# A fitted model's guesses for real and hypothetical materials

With an ML model of a dielectric-dependent hybrid + SOC, we obtain for the interface of PbZr<sub>0.25</sub>Sn<sub>0.75</sub>O<sub>3</sub> with NaTa<sub>0.5</sub>Sb<sub>0.5</sub>O<sub>3</sub>, coherently strained to (001)-oriented PbTiO<sub>3</sub> (remark: this method failed a lab check) a hole barrier from the first layer into the second of 1.14 eV.
Calculations on trigonal Ti<sub>2</sub>Au<sub>2</sub>N [No. 164] with ML-PBEsol yield a predicted band gap of 0.00 eV.
With ML-HSE06, we obtain for tetragonal Ni<sub>3</sub>Pd<sub>4</sub>Au [No. 123] a predicted band gap of 0.00 eV.
With ML-r2SCAN+rVV10, we obtain for a (100)-oriented triclinic BeHf<sub>4</sub>Nb<sub>2</sub>Br<sub>12</sub> surface [No. 2] an ionization potential of 4.35 eV.
With ML-r2SCAN, we obtain for LaSc2Cu [R-3m] a bulk modulus of 50.3 GPa.
Calculations on cobalt-zirconium-iron-boron metallic glass (58 at.% Co, 14 at.% Zr, 12 at.% Fe and 16 at.% B) with ML-r2SCAN (remark: a learned potential made the glass) yield a density of 7.90 g/cm³.
Calculations on amorphous Ta67Al19Y14 oxide with ML-r2SCAN (remark: a learned potential made the glass) yield a formation energy of -3.05 eV/atom.
Calculations on trigonal Ta<sub>3</sub>SeIBr<sub>6</sub> [No. 156] with ML-HSE06 yield a predicted band gap of 1.51 eV.
With ML-r2SCAN+rVV10, we obtain for rhombohedral Sn<sub>2</sub>BiSb [No. 166] a bulk modulus of 58 GPa.
With ML-r2SCAN, we obtain for a-Al<sub>23.1</sub>Na<sub>11.8</sub>Si<sub>5.7</sub>La<sub>3.1</sub>O<sub>56.4</sub> (remark: a learned potential made the glass) a static dielectric constant of 8.3.
With an ML model of a dielectric-dependent hybrid + SOC, we obtain for the interface of SrZrO<sub>3</sub> with KNbO<sub>3</sub>, coherently strained to (001)-oriented KNbO<sub>3</sub> (remark: this method failed a lab check) a hole barrier from the first layer into the second of -0.45 eV.
Calculations on MgH14C2SeN8Cl5 [P-1] with ML-r2SCAN+rVV10 yield a mean electron mass of 6.9 electron masses.
Calculations on paired Rh-on-P and P-on-Rh antisites in orthorhombic RhP<sub>2</sub> (rhodium diphosphide) [No. 58] (charge: 0) with ML-r2SCAN yield an energy to exchange two nearby atoms of 3.46 eV.
With ML-r2SCAN, we obtain for MgIrPd2B [P4/mmm] a resistivity at 300 K of 21.9 μΩ cm.
With ML-r2SCAN, we obtain for orthorhombic Lu<sub>2</sub>Au<sub>3</sub>Al<sub>5</sub> [No. 63] a bulk modulus of 114 GPa.
With ML-r2SCAN+rVV10, we obtain for a film of R-3m Bi(01-12) on Pnnm InS(010) (remark: this method failed a lab check) a work of separation of 0.57 J/m².
Calculations on CaTi22TcTe24S24 [P1] with ML-HSE06 yield a predicted band gap of 0.27 eV.
With ML-r2SCAN, we obtain for orthorhombic BaTa<sub>8</sub>O<sub>14</sub> [No. 55] (remark: without LO-TO splitting) a top optical phonon of 765 cm⁻¹.
Calculations on a Ge-on-As substitution in orthorhombic Ca<sub>2</sub>MgAs<sub>2</sub> [No. 36] (under the most favorable growth conditions for the defect) with ML-r2SCAN+rVV10 with HSE06 band edges (remark: further charges may be stable) yield a formation energy with Fermi level in mid gap of 0.69 eV.
With ML-r2SCAN+rVV10, we obtain for a (100) slab of triclinic (FeF<sub>3</sub>)(PF<sub>3</sub>) [No. 1] a surface energy of 0.25 J/m².
With an ML model of a dielectric-dependent hybrid + SOC, we obtain for the interface of BiLuO<sub>3</sub> with NaSbO<sub>3</sub>, coherently strained to (001)-oriented LaInO<sub>3</sub> (remark: this method failed a lab check) an electron barrier from the first layer into the second of -2.43 eV.
With ML-r2SCAN, we obtain for amorphous SiO<sub>2</sub>/HfO<sub>2</sub> with a mixed-oxide dipole layer (75% Sc, 25% Eu) (remark: a learned potential made the glass; this method failed a lab check; the HfO2 is largely crystalline) a threshold shift of -0.186 V.
Calculations on amorphous germanium-tellurium-selenium (42 at.% Ge, 9 at.% Te and 49 at.% Se) with ML-r2SCAN+rVV10 (remark: a learned potential made the glass) yield a formation energy of -0.12 eV/atom.
Calculations on P6<sub>3</sub>/mmc La(0001) deposited on C2/c Bi<sub>2</sub>Ti<sub>4</sub>O<sub>11</sub>(100) with ML-r2SCAN+rVV10 with HSE06 band edges (remark: this method failed a lab check) yield an electron barrier of 0.29 eV.